Predictions of a model fitted to DFT for known or invented materials (not simulated directly).

Cs2KCdH5 in I4/mcm | ML-r²SCAN shifted to the HSE06 gap | estimated onset above band gap 0.21 eV
C4H10Au2Br2N2 in C2/c | ML-r²SCAN+rVV10 shifted to the HSE06 gap | estimated onset above band gap 0.18 eV
Rb2CaTa2P2O12 in P1 | ML-r²SCAN shifted to the HSE06 gap | estimated onset above band gap 0.33 eV
germanium(IV) sulfate in C2/m | ML-r²SCAN+rVV10 shifted to the HSE06 gap | estimated onset above band gap 0.54 eV
C40H24Te2 in P-1 | ML-r²SCAN+rVV10 shifted to the HSE06 gap | estimated onset above band gap 0.05 eV
C14H10BrN3O3S in P-1 | ML-r²SCAN+rVV10 shifted to the HSE06 gap | estimated onset above band gap 0.06 eV
FrNaCdS2 in P212121 | ML-r²SCAN shifted to the HSE06 gap | estimated onset above band gap 0.09 eV
Ba5Er8Ca4O21 in I4/m | ML-r²SCAN shifted to the HSE06 gap (remark: 4f levels left out) | estimated onset above band gap 0.49 eV
Rb3La2BiSe6 in C2/m | ML-r²SCAN shifted to the HSE06 gap + spin-orbit coupling | estimated onset above band gap 0.08 eV
Tl2PuCl6 in P42/ncm | ML-r²SCAN+U+rVV10 shifted to the HSE06 gap | estimated onset above band gap 0.19 eV
Rb2NiVS4 in Fddd | ML-r²SCAN+rVV10 shifted to the HSE06 gap | estimated onset above band gap 0.09 eV
C16H15BrO4 in P-1 | ML-r²SCAN+rVV10 shifted to the HSE06 gap | estimated onset above band gap 0.04 eV
lithium iodate in R3 | ML-r²SCAN shifted to the HSE06 gap | estimated onset above band gap 0.12 eV
InMnW2O8 in P-1 | ML-r²SCAN+U shifted to the HSE06 gap | estimated onset above band gap 0.10 eV
Na4PaF10 in P4/m | ML-r²SCAN shifted to the HSE06 gap | estimated onset above band gap 0.08 eV
C13H15GaO4Zn in P-1 | ML-r²SCAN+rVV10 shifted to the HSE06 gap | estimated onset above band gap 0.07 eV
KPtF7 in P21/c | ML-r²SCAN shifted to the HSE06 gap | estimated onset above band gap 0.02 eV
Tb2AgBiPdS6 in P212121 | ML-r²SCAN shifted to the HSE06 gap + spin-orbit coupling (remark: 4f levels left out) | estimated onset above band gap 0.13 eV
Sc6RuBr10 in P-1 | ML-r²SCAN+rVV10 shifted to the HSE06 gap | estimated onset above band gap 0.06 eV
EuHf(BO3)2 in R-3 | ML-r²SCAN shifted to the HSE06 gap | estimated onset above band gap 0.06 eV
natisite-type lithium vanadyl silicate | ML-r²SCAN shifted to the HSE06 gap | estimated onset above band gap 0.29 eV
C10H7FN4O7 in P-1 | ML-r²SCAN+rVV10 shifted to the HSE06 gap | estimated onset above band gap 0.05 eV
Bi4S3Se3 in Cm | ML-r²SCAN shifted to the HSE06 gap + spin-orbit coupling | estimated onset above band gap 0.15 eV
C7H12Cl3NO4S in P-1 | ML-r²SCAN+rVV10 shifted to the HSE06 gap | estimated onset above band gap 0.06 eV
K2(SH)Cl in P4/nmm | ML-r²SCAN+rVV10 shifted to the HSE06 gap | estimated onset above band gap 0.14 eV
SrRu2O(TaO4)2 in Pnma | ML-r²SCAN+U shifted to the HSE06 gap | estimated onset above band gap 0.10 eV
La36CrMo5O72 in P-1 | ML-r²SCAN shifted to the HSE06 gap | estimated onset above band gap 0.07 eV
CoSn2O5 in Cmcm | ML-r²SCAN+U shifted to the HSE06 gap | estimated onset above band gap 1.10 eV
C22H30VO4 in P-1 | ML-r²SCAN+rVV10 shifted to the HSE06 gap | estimated onset above band gap 0.65 eV
C16H16SrO10Ge in C2 | ML-r²SCAN+rVV10 shifted to the HSE06 gap | estimated onset above band gap 0.05 eV
Bi3InSe6 in P2 | ML-r²SCAN+rVV10 shifted to the HSE06 gap | estimated onset above band gap 0.34 eV
TbSm3Mo4O16F4 in P-1 | ML-r²SCAN shifted to the HSE06 gap (remark: 4f levels left out) | estimated onset above band gap 0.10 eV